CdS (F-43m), Cd migration by the vacancy mechanism, charge: 2, path: the easiest; ML-r2SCAN on a learned potential's paths; migration energy ΔE<sub>m</sub> 0.9 eV
Co<sub>3</sub>N (P6<sub>3</sub>22, hexagonal), migration of the nitrogen vacancy, path: the easiest; ML-r2SCAN on a learned potential's paths; migration energy ΔE<sub>m</sub> 1.6 eV
La<sub>5</sub>AgTi<sub>2</sub>O<sub>7</sub>S<sub>5</sub> (Pnma, orthorhombic), migration of the titanium vacancy, ion charge: 2, path: the easiest; ML-r2SCAN on a learned potential's paths; migration energy ΔE<sub>m</sub> 2.0 eV
Ta6Si5 (Ibam), Ta migration by the vacancy mechanism, path: the easiest; ML-r2SCAN on a learned potential's paths; migration energy ΔE<sub>m</sub> 3.0 eV
CaCN2 (R-3m), Ca migration by the vacancy mechanism, charge: 2, path: the easiest; ML-r2SCAN on a learned potential's paths; migration energy ΔE<sub>m</sub> 1.3 eV
MgF<sub>2</sub> (P4<sub>2</sub>/mnm, tetragonal), migration of the magnesium interstitial, ion charge: 2, path: the easiest; ML-HSE06 on a learned potential's paths; migration energy ΔE<sub>m</sub> 0.6 eV
Mg<sub>2</sub>Ti<sub>3</sub>O<sub>8</sub> (P4<sub>3</sub>32, cubic), migration of the oxygen vacancy, ion charge: -2, path: the easiest; ML-HSE06 on a learned potential's paths; migration energy ΔE<sub>m</sub> 0.8 eV
Ac<sub>4</sub>La<sub>2</sub>Sn<sub>6</sub>O<sub>21</sub> (P3m1, trigonal), migration of the lanthanum vacancy, ion charge: 3, path: the easiest; ML-r2SCAN on a learned potential's paths; migration energy ΔE<sub>m</sub> 3.5 eV
BaBiN<sub>3</sub> (P2<sub>1</sub>/c, monoclinic), migration of the barium vacancy, ion charge: 2, path: the easiest; ML-r2SCAN on a learned potential's paths; migration energy ΔE<sub>m</sub> 1.1 eV
Y<sub>5</sub>V<sub>2</sub>Pd<sub>2</sub>Rh<sub>2</sub> (P4/mmm, tetragonal), migration of the vanadium vacancy, path: the easiest; ML-r2SCAN on a learned potential's paths; migration energy ΔE<sub>m</sub> 1.4 eV
RaBaAs (R3m), Ba migration by the interstitial mechanism, path: the easiest; ML-r2SCAN+rVV10 on a learned potential's paths; migration energy ΔE<sub>m</sub> 0.5 eV
NaAuO<sub>2</sub> (Cmcm, orthorhombic), migration of the gold vacancy, ion charge: 2, path: the easiest; ML-r2SCAN on a learned potential's paths; migration energy ΔE<sub>m</sub> 1.3 eV
ScNi<sub>6</sub>Ge<sub>6</sub> (Immm, orthorhombic), migration of the scandium interstitial, path: the easiest; ML-r2SCAN on a learned potential's paths; migration energy ΔE<sub>m</sub> 1.0 eV
Ti<sub>10</sub>FeSb<sub>5</sub> (I422, tetragonal), migration of the antimony interstitial, ion charge: 2, path: the easiest; ML-HSE06 on a learned potential's paths; migration energy ΔE<sub>m</sub> 1.0 eV
Ba<sub>3</sub>As<sub>4</sub> (Fdd2, orthorhombic), migration of the barium vacancy, path: the easiest; ML-r2SCAN+rVV10 on a learned potential's paths; migration energy ΔE<sub>m</sub> 0.9 eV
Cu2ZrO5 (Cc), Zr migration by the vacancy mechanism, charge: 2, path: the easiest; ML-r2SCAN on a learned potential's paths; migration energy ΔE<sub>m</sub> 2.5 eV
Pa(HPO<sub>3</sub>)<sub>2</sub> (P-3m1, trigonal), migration of the phosphorus interstitial, ion charge: 2, path: the easiest; ML-r2SCAN+U on a learned potential's paths; migration energy ΔE<sub>m</sub> 1.3 eV
Cu<sub>5</sub>GeB<sub>2</sub> (I4/mcm, tetragonal), migration of the copper vacancy, path: the easiest; ML-r2SCAN on a learned potential's paths; migration energy ΔE<sub>m</sub> 0.6 eV
Na<sub>4</sub>SrTa<sub>4</sub>O<sub>13</sub> (P2<sub>1</sub>, monoclinic), migration of the oxygen interstitial, ion charge: 2, path: the easiest; ML-r2SCAN on a learned potential's paths; migration energy ΔE<sub>m</sub> 0.8 eV
Cs<sub>2</sub>CaTe<sub>2</sub> (Ibam, orthorhombic), migration of the cesium vacancy, ion charge: 1, path: the easiest; ML-r2SCAN+rVV10 on a learned potential's paths; migration energy ΔE<sub>m</sub> 0.3 eV
thortveitite-type In<sub>2</sub>Si<sub>2</sub>O<sub>7</sub>, migration of the indium vacancy, ion charge: 3, path: the easiest; ML-r2SCAN on a learned potential's paths; migration energy ΔE<sub>m</sub> 1.9 eV
Sr4In16As17N2 (P21), In migration by the interstitial mechanism, charge: 3, path: the easiest; ML-r2SCAN+rVV10 on a learned potential's paths; migration energy ΔE<sub>m</sub> 0.6 eV
Pd<sub>3</sub>Tl<sub>3</sub>Bi<sub>4</sub> (I-43d, cubic), migration of the thallium vacancy, path: the easiest; ML-r2SCAN+rVV10 on a learned potential's paths; migration energy ΔE<sub>m</sub> 0.7 eV
HgSe (C2/c, monoclinic), migration of the mercury vacancy, ion charge: 3, path: the easiest; ML-HSE06 on a learned potential's paths; migration energy ΔE<sub>m</sub> 0.6 eV